ML estimates for known or invented materials (not simulated directly)

At the ML-r2SCAN+rVV10 level, 1L-MoSi2N4 contacted by Sn(101) shows a unrelaxed work of separation of 0.29 J/m². At the ML-r2SCAN+rVV10 level, 1L-antimonene contacted by NbN(100) shows a unrelaxed work of separation of 1.39 J/m². At the ML-r2SCAN+rVV10 level, monolayer SnS on NiSi2(111) shows a unrelaxed work of separation of 0.92 J/m². At the ML-r2SCAN+rVV10 level, monolayer h-BN on ZrC(100) shows a unrelaxed work of separation of 0.36 J/m². According to ML-r2SCAN+rVV10, 1L-MoTe2 contacted by MoSi2(110) has a unrelaxed work of separation of 0.92 J/m². According to ML-r2SCAN+rVV10, 1L-α-In2Se3 (octahedral In down) contacted by Ag(111) has a unrelaxed work of separation of 0.87 J/m². According to ML-r2SCAN+rVV10, 1L-GaTe contacted by Ag(110) has a unrelaxed work of separation of 0.64 J/m². According to ML-r2SCAN+rVV10, 1L-MoSSe (S side down) contacted by VS2 has a unrelaxed work of separation of 0.34 J/m². At the ML-r2SCAN+rVV10 level, 1L-SnSe2 contacted by Cd(0001) shows a unrelaxed work of separation of 0.67 J/m². At the ML-r2SCAN+rVV10 level, monolayer GaS on HfTe2 shows a unrelaxed work of separation of 0.22 J/m². According to ML-r2SCAN+rVV10, 1L-MoTe2 contacted by PdTe2 has a unrelaxed work of separation of 0.31 J/m². At the ML-r2SCAN+rVV10 level, 1L-PbI2 contacted by Ru(0001) shows a unrelaxed work of separation of 0.71 J/m². According to ML-r2SCAN+rVV10, monolayer SnSe on VS2 has a unrelaxed work of separation of 0.42 J/m². According to ML-r2SCAN+rVV10, 1L-MoSe2 contacted by Cu(111) has a unrelaxed work of separation of 0.91 J/m². According to ML-r2SCAN+rVV10, 1L-antimonene contacted by Sn(101) has a unrelaxed work of separation of 0.44 J/m². At the ML-r2SCAN+rVV10 level, 1L-BiOCl contacted by ZrSiSe shows a unrelaxed work of separation of 0.22 J/m². According to ML-r2SCAN+rVV10, monolayer arsenene on Au(111) has a unrelaxed work of separation of 0.85 J/m². According to ML-r2SCAN+rVV10, 1L-PbI2 contacted by 1T-TaSe2 has a unrelaxed work of separation of 0.21 J/m². At the ML-r2SCAN+rVV10 level, 1L-WSi2N4 contacted by TaN(110) shows a unrelaxed work of separation of 1.11 J/m². At the ML-r2SCAN+rVV10 level, 1L-SnS contacted by Re(0001) shows a unrelaxed work of separation of 2.66 J/m². At the ML-r2SCAN+rVV10 level, 1L-ZrNCl contacted by Zn(0001) shows a unrelaxed work of separation of 0.31 J/m². According to ML-r2SCAN+rVV10, monolayer phosphorene on TiN(110) has a unrelaxed work of separation of 2.02 J/m². According to ML-r2SCAN+rVV10, monolayer Bi2Te3 on Pb(111) has a unrelaxed work of separation of 0.43 J/m². According to ML-r2SCAN+rVV10, 1L-Sb2Te3 contacted by MoSi2(110) has a unrelaxed work of separation of 1.23 J/m². According to ML-r2SCAN+rVV10, 1L-SnS2 contacted by Pb(111) has a unrelaxed work of separation of 0.50 J/m². At the ML-r2SCAN+rVV10 level, 1L-WSSe (S side down) contacted by Sb(01-12) shows a unrelaxed work of separation of 0.35 J/m². According to ML-r2SCAN+rVV10, 1L-PbI2 contacted by Co(0001) has a unrelaxed work of separation of 0.59 J/m². At the ML-r2SCAN+rVV10 level, 1L-h-BN contacted by NiSi2(110) shows a unrelaxed work of separation of 0.32 J/m². At the ML-r2SCAN+rVV10 level, 1L-PdS2 contacted by Sb(01-12) shows a unrelaxed work of separation of 0.36 J/m². According to ML-r2SCAN+rVV10, 1L-BiOI contacted by W(110) has a unrelaxed work of separation of 0.79 J/m². At the ML-r2SCAN+rVV10 level, monolayer phosphorene on RhTe2 shows a unrelaxed work of separation of 0.34 J/m². At the ML-r2SCAN+rVV10 level, 1L-SnO contacted by AuAl2(111) shows a unrelaxed work of separation of 0.81 J/m².